README: all listed values are machine-learned estimates of what the stated method would give and should not be cited as calculations or measurements. Some random noise has been added.

If ML-predicted r2SCAN is used for the Pd interstitial at the MoNi4/Si(111) interface (remark: an idealized interface), the resulting interface segregation energy (referenced to the dopant inside the semiconductor, negative if the best interface site attracts it) is -1.6 eV.
As for the Ag interstitial where Hf2Pd meets Si(001) (remark: an idealized interface), the best-site segregation energy (interface minus semiconductor interior) with ML-predicted r2SCAN comes out at about -2.6 eV.
Property: dopant segregation energy (best interface site relative to the semiconductor interior, negative if the interface is preferred); system: an interface between Nb5Si3 and Ge(001) containing an interstitial C atom (remark: an idealized interface); ML-predicted r2SCAN value: -3.5 eV.
For the best-site segregation energy for In occupying one Si site at the interface that Si(001) forms with TiB (relaxed from COD 9008946) (remark: an idealized interface), the ML-predicted r2SCAN value is about -1.0 eV.
In this work, the energy of segregation (dopant at the optimal interface site minus dopant in the semiconductor) for an interface between Pt2Si and SiGe(110) containing substitutional Se on the Si site (remark: an idealized interface) at the ML-predicted r2SCAN level is -1.79 eV.
ML-predicted r2SCAN segregation energy per dopant atom for Bi at a site normally held by Si at the junction of Sr5Ge3 and SiGe(001) (remark: an idealized interface): -0.6 eV.
Next is a single Fe interstitial at the amorphous Ta0.9Nb0.1O2.5/Si(001) interface (remark: an idealized interface; a learned potential made the glass), where ML-predicted r2SCAN puts the solute segregation energy (energy with the dopant at its preferred interface site less that with it in the semiconductor) at -0.50 eV.
The ML-predicted r2SCAN result for the solute segregation energy (energy with the dopant at its preferred interface site less that with it in the semiconductor) of the C-on-Si substitution at the plane of contact between HfZn2 and Si(110) (remark: an idealized interface) is -1.1 eV.
For reference, the ML-predicted r2SCAN best-site segregation energy for an interstitial N atom at the junction of Hf5Si3 and Ge(110) (remark: an idealized interface) is -3.0 eV.
For the Mo interstitial in the interfacial region of amorphous HfTiO4/Si(001) (remark: an idealized interface; a learned potential made the glass), the segregation energy (best interface site versus semiconductor bulk, negative values favour pile-up) at the ML-predicted r2SCAN level of theory is -0.09 eV.
ML-predicted r2SCAN dopant segregation energy (best interface site relative to the semiconductor interior, negative if the interface is preferred) for interstitial N at the LaCu2/Si(001) interface (remark: an idealized interface): about -2.39 eV.
Q: What is the ML-predicted r2SCAN segregation energy (minimum dopant energy over interface sites minus its energy within the semiconductor) for a single Ni interstitial at the junction of ReSi and SiGe(001) (remark: an idealized interface)? A: -1.8 eV.
Density functional theory with ML-predicted r2SCAN puts the minimum segregation energy (interface minus semiconductor interior, at the most favourable site) for Al at a site normally held by Ge where Os (hcp) meets Ge(001) (remark: an idealized interface) at -0.9 eV.
Checked the ML-predicted r2SCAN bulk-to-interface transfer energy (dopant energy at the best interface site minus that in the semiconductor) for Ge occupying one Si site at the plane of contact between Y5Ge3 (Mn5Si3 type) and Si(111) (remark: an idealized interface) and got 0.01 eV.
